Values estimated by a neural network (not first-principles results):

ML-r2SCAN meta-GGA run on Ag₄(SeO₄)I₂ in Pna2₁, no. 33 finished: bulk modulus B = 33.9 GPa
ML-r2SCAN meta-GGA run on Hf₂Ni/Si(001), with Sb segregation finished: interface energy = 0.08 J/m^2
ML-r2SCAN meta-GGA run on BaMg4N in Pmma, (001) surface finished: work function Φ = 2.49 eV
ML-r2SCAN meta-GGA run on Y₁₁AlSn₂Te₈(001) surface in I4/mmm, no. 139 finished: work function Φ = 3.26 eV
ML-DD-RSH-CAM run on La₂ScTiS₆ in P2₁/c, no. 14, S_Ti (remark: further charges may be stable) finished: (−/0) defect level above the top of the valence band = 1.20 eV
ML-r2SCAN meta-GGA run on Ca2MgPd4Co3 in P-4m2 finished: estimated band gap Eg = 0.00 eV
ML-r2SCAN with HSE06 band edges run on BaAl₄O₇ in Pmn2₁, no. 31, Cl_O, optimal growth conditions for forming the defect (remark: further charges may be stable) finished: formation energy (EF = Eg/2) = 0.38 eV
ML-r2SCAN meta-GGA run on amorphous In72Ga14Zn14 oxide (remark: a learned potential made the glass) finished: total dielectric constant (electronic + ionic) = 15.3
ML-HSE06+SOC run on AlGaN (Al content 62.5%)–In₀.₂₅Al₀.₄₃₇₅Ga₀.₃₁₂₅N heterointerface, strained to GaN (0001) (remark: this method failed a lab check) finished: electron barrier from Al₀.₆₂₅Ga₀.₃₇₅N into In₀.₂₅Al₀.₄₃₇₅Ga₀.₃₁₂₅N = -0.97 eV
ML-r2SCAN meta-GGA run on SrCa2(AsO4)2 in R-3 finished: mh* = 6.3 m_0
ML-r2SCAN+rVV10 with HSE06 band edges run on Sb(0001) on Ca-ended CaZrO3(010) (orthorhombic perovskite structure) finished: electron Schottky barrier = 3.28 eV
ML-r2SCAN meta-GGA run on Li₃La₃Ni₂Ge(112̄1) surface in P6̄2m, no. 189 finished: work function Φ = 2.87 eV